Machine-learning estimates, not calculations

{"formula": "3C-SiC", "sg": "F-43m", "case": "Au_Si substitutional defect adjacent to one F atom in place of a host C atom", "xc": "surrogate HSE06", "defect-pair binding energy for Au_Si(-1) + F_C(+2) → Au_Si–F_C(+1) [eV]": 3.73}
{"formula": "β-Ga2O3", "case": "potassium atom at an interstitial site beside substitutional lithium on the gallium sublattice", "xc": "surrogate HSE06", "binding energy (positive if they attract) (Fermi level at the conduction band's bottom) [eV]": 1.6}
{"formula": "monoclinic HfO2", "case": "complex formed by an interstitial Cr atom and an interstitial vanadium atom", "xc": "ML-estimated HSE06", "remark": "shallow levels aren't counted", "transition level ε(3+/2+) measured from the VBM [eV]": 2.93}
{"formula": "zinc-blende InP", "sg": "F-43m", "case": "Sn on In's site next to interstitial Li", "xc": "ML-predicted HSE06", "remark": "shallow levels aren't counted", "+2/0 charge-state transition energy above the VBM [eV]": 1.32}
{"formula": "wurtzite BeO", "case": "C on O's site next to I on O's site", "xc": "surrogate HSE06", "binding energy for C_O(-2) + I_O(+1) → C_O–I_O(-1) [eV]": 2.2}
{"formula": "monoclinic ZrO2", "case": "substitutional Ti on the Zr site and one As atom in place of a host O atom side by side", "xc": "ML-estimated HSE06", "fixed-charge binding energy (q = -2) [eV]": 0.22}
{"formula": "bulk hexagonal BN", "case": "H interstitial in the first coordination shell of substitutional Y on the B site", "xc": "estimated HSE06", "binding energy with the Fermi level at the valence band's top [eV]": 1.09}
{"formula": "diamond cubic Si", "sg": "Fd-3m", "case": "F_i interstitial next to an extra, interstitial Fe atom", "xc": "ML-estimated HSE06", "defect-pair binding energy for F_i(+1) + Fe_i(+1) → F_i–Fe_i(+2) [eV]": -0.18}
{"formula": "C", "sg": "Fd-3m", "case": "one Mn atom in an interstitial position adjacent to the C monovacancy", "xc": "ML-estimated HSE06", "binding energy evaluated at mid-gap [eV]": 7.51}
{"formula": "HfZrO4", "sg": "Pc", "case": "single H interstitial as a nearest neighbour of In at a site normally held by Hf, an ordered alloy", "xc": "surrogate HSE06", "charge-conserving binding energy for In_Hf(-1) + H_i(+1) → In_Hf–H_i(0) [eV]": 0.38}
{"formula": "wurtzite ZnO", "case": "one Si atom in place of a host Zn atom with the Cu interstitial as its nearest neighbour", "xc": "estimated HSE06", "binding energy (positive if they attract) (Fermi level at the conduction band's bottom) [eV]": -0.54}
{"formula": "α-Al2O3", "sg": "R-3c", "case": "nearest-neighbour pair of one C atom in an interstitial position and a vacancy on the O sublattice", "xc": "ML-predicted HSE06", "defect-pair binding energy for v_O(0) + C_i(-1) → v_O–C_i(-1) [eV]": 2.43}
{"formula": "rutile SnO2", "sg": "P42/mnm", "case": "single Li interstitial next to one F atom in an interstitial position", "xc": "ML-HSE06", "binding energy with the Fermi level at mid-gap [eV]": 0.82}
{"formula": "hexagonal La2O3", "case": "single H interstitial immediately neighbouring Cl at a site normally held by O", "xc": "estimated HSE06", "fixed-charge binding energy (q = -1) [eV]": 0.25}
{"formula": "zinc-blende GaAs", "sg": "F-43m", "case": "nearest-neighbour configuration of substitutional I on the As site and one Cl atom in an interstitial position", "xc": "ML-HSE06", "binding energy in the neutral charge state [eV]": 1.42}
{"formula": "α-quartz GeO2", "sg": "P3121", "case": "first-neighbour pair formed by P at a site normally held by O and N on the O sublattice", "xc": "surrogate HSE06", "binding energy at E_F = the conduction band's bottom [eV]": -0.21}
{"formula": "litharge-type SnO", "case": "Ga_Sn-Ge_Sn complex", "xc": "ML-predicted HSE06", "fixed-charge binding energy for Ga_Sn(-1) + Ge_Sn(0) → Ga_Sn–Ge_Sn(-1) [eV]": 0}
{"formula": "bixbyite Y2O3", "case": "nearest-neighbour configuration of a single Ba atom replacing Y and As on the O sublattice", "xc": "estimated HSE06", "remark": "shallow levels aren't counted", "E(+1/0) − E_VBM [eV]": 2.36}
{"formula": "zinc-blende BAs", "case": "arsenic substituting for boron next to yttrium substituting for boron", "xc": "surrogate HSE06", "binding energy of the complex formed via As_B(+2) + Y_B(0) → As_B–Y_B(+2) [eV]": 0.06}
{"formula": "rutile TiO2", "case": "Ga on Ti's site next to interstitial Li", "xc": "ML-HSE06", "remark": "shallow levels aren't counted", "charge transition level (+1/0) below the conduction band minimum [eV]": 3.08}
{"formula": "rock-salt MgO", "case": "Li_Mg substitution paired with Y substituting for Mg", "xc": "surrogate HSE06", "binding energy (positive if they attract) (between neutral defects) [eV]": 6.63}
{"formula": "In0.5Ga0.5As, with In and Ga in alternate (001) planes (the real alloy is mostly random)", "case": "nickel substituting for indium paired with titanium substituting for gallium", "xc": "surrogate HSE06", "binding energy evaluated at the valence band's top [eV]": 0.13}
{"formula": "2H-MoS2", "case": "Mg_Mo-Re_Mo pair", "xc": "ML-predicted HSE06", "binding energy with the Fermi level at mid-gap [eV]": 0.98}
{"formula": "bixbyite Sc2O3", "case": "Mg_Sc-Y_Sc pair", "xc": "surrogate HSE06", "energy gain upon Mg_Sc(0) + Y_Sc(0) → Mg_Sc–Y_Sc(0) [eV]": 0.15}
{"formula": "wurtzite GaN", "sg": "P63mc", "case": "N monovacancy next to a single N vacancy", "xc": "ML-HSE06", "fixed-charge binding energy for v_N(0) + v_N(0) → v_N–v_N(0) [eV]": 1.07}
{"formula": "zinc-blende CdTe", "case": "I on Te's site next to Y on Cd's site", "xc": "estimated HSE06", "binding energy for E_F pinned at the valence band's top [eV]": -0.25}
{"formula": "ZnTe", "case": "S(i) in charge state 0, zinc-blende", "xc": "surrogate HSE06", "activation energy for migration [eV]": 0.67}
{"formula": "ZrN", "case": "Re_N + V_N complex, rock-salt", "xc": "ML-estimated r2SCAN", "kinetic barrier to long-range diffusion [eV]": 3.9}
{"formula": "WSe2", "case": "Pd atom at an interstitial site carrying total charge +2, bulk 2H", "xc": "surrogate r2SCAN", "migration barrier [eV]": 1.19}
{"formula": "β-Si3N4", "case": "Y at a site normally held by Si with Ti at a site normally held by Si as its nearest neighbour", "xc": "ML-predicted HSE06", "complex binding energy, Ti_Si(-2) + Y_Si(-1) → Ti_Si–Y_Si(-3) [eV]": -0.87}
{"formula": "α-quartz SiO2", "case": "complex of Ag at a Si site and F substituting for O", "xc": "surrogate HSE06", "stabilization energy of the pair in Ag_Si(0) + F_O(+1) → Ag_Si–F_O(+1) [eV]": 2.06}
{"formula": "GaSb", "sg": "F-43m", "case": "interstitial Co with charge +2, zinc-blende", "xc": "ML-r2SCAN", "migration barrier [eV]": 0.47}